Estimates, from a fitted model

Columns: ML-estimated lattice constant a [nm]; ML-estimated heat conductivity [W/(cm K)]; ML-estimated atomic volume [Å³]; ML-estimated highest phonon frequency [cm⁻¹]
HoMn2Ge2C (P4/mmm): 0.4234 0.060 14.61 530
Fe1.89Ni0.9Pd0.21Al0.06P0.94 (I-4): 0.961 0.0477 11.82 420
PAgN2 (R-3m): 0.4708 0.0472 10.87 1100
Os0.6Ru0.4 (P63/mmc): 0.2686 1.01 13.81 240
cubic Au$_{0.8}$Ga$_{0.2}$Ni (Pm$\bar{3}$m, cubic): 0.3506 0.50 13.52 240
MAX-phase Hf$_{2}$GeC: 0.3271 0.270 15.49 580
tetragonal LaIr$_{0.913}$Sb$_{1.94}$P$_{0.06}$ (P4/nmm, tetragonal): 0.5122 0.072 24.7 220
cubic Mg$_{0.9}$Cd$_{0.1}$O (Fm$\bar{3}$m, cubic): 0.3892 0.081 9.75 590
tetragonal Ba$_{2}$PbMo$_{0.41}$W$_{0.59}$O$_{6}$ (I4/m, tetragonal): 0.737 0.0103 16.12 840
tetragonal CuH$_{5}$C$_{6}$N (P4$_{2}$/n, tetragonal): 1.082 0.0283 10.58 3400
tetragonal Ba$_{0.6}$Sr$_{1.4}$MnCuSO$_{3}$ (P4/nmm, tetragonal): 0.4061 0.0181 15.19 560
tetragonal Al$_{8}$Mn$_{4}$La (I4/mmm, tetragonal): 0.932 0.088 16.00 390
rhombohedral TlYF$_{6}$ (R$\bar{3}$, rhombohedral): 0.650 0.0176 15.05 550
cubic Ho$_{3}$Li$_{3}$S$_{2}$O$_{12}$ (Ia$\bar{3}$d, cubic): 0.866 0.0259 11.54 1100
rhombohedral Si$_{6}$Fe$_{8}$MnO$_{21}$ (R$\bar{3}$c, rhombohedral): 0.884 0.0317 10.91 1000
Pr3Fe6Ni2 (Im-3m): 0.688 0.075 16.98 270
cubic TeCd$_{6}$As$_{4}$Cl$_{6}$ (P2$_{1}$3, cubic): 1.083 0.0072 25.8 280
tetragonal BiOBr$_{0.77}$I$_{0.23}$ (P4/nmm, tetragonal): 0.3967 0.0087 21.8 490
hexagonal Si$_{5}$H$_{5}$N (P6$_{4}$22, hexagonal): 0.837 0.053 15.15 2100
tetragonal ZnCa$_{2}$Ge$_{2}$S$_{6}$O (P$\bar{4}$2$_{1}$m, tetragonal): 0.894 0.0124 21.7 650
rhombohedral Ge$_{3}$AsGaTe$_{5.4}$Zr$_{0.6}$ (R$\bar{3}$m, rhombohedral): 0.5330 0.0084 27.3 220
BaFe2Sn2 (I4/mmm): 0.4476 0.0204 23.8 220
tetragonal Sr$_{2}$MnGaO$_{5.4}$F$_{0.6}$ (P4/mmm, tetragonal): 0.4318 0.0246 12.37 730
Zn1.1795In2.21Hg0.5055S5 (P63mc): 0.4005 0.0184 22.9 380
ErAl3C3 (P63/mmc): 0.3443 0.097 12.33 800
Ti0.77Mg0.23N (Fm-3m): 0.4705 0.291 9.61 620
rhombohedral Cs$_{0.37}$Rb$_{1.63}$SnCu$_{3}$F$_{12}$ (R$\bar{3}$, rhombohedral): 0.833 0.0143 15.50 620
cubic CsTl$_{0.84}$Cl$_{2.25}$Br$_{0.75}$ (Fm$\bar{3}$m, cubic): 0.927 0.00377 34.6 260
Br1.79Cl0.2Ge0.85Pd0.94Te5 (P-3m1): 0.965 0.0069 30.7 260
hexagonal Rb$_{2}$NiH$_{2}$C$_{4}$N$_{4}$O (P6$_{1}$, hexagonal): 0.916 0.0141 16.39 3100
tetragonal MgAg$_{0.965}$Ni$_{0.005}$N$_{0.9504}$Al$_{0.0396}$ (I$\bar{4}$c2, tetragonal): 0.676 0.0341 13.91 600
cubic Ar$_{0.6}$Na$_{0.4}$ (Fm$\bar{3}$m, cubic): 0.754 0.244 33.1 270